Within ML-r²SCAN, AgMg31O32 (space group No. 123) is found to have an E_form of -2.88 eV atom⁻¹. Within ML-r2SCAN+rVV10, the (110) surface of LiAsN2 (space group I-42d) is found to have an IP of 6.20 eV. Within ML-r2SCAN+rVV10, YSb(100) (Fm-3m)/PbSe(100) (Fm-3m) (remark: this method failed a lab check) is found to have a work of separation of 0.83 J/m2. an YCu2/BP(110) Schottky contact was studied in ML-r²SCAN, where its areal energy density of the interface equals 0.30 J/m2.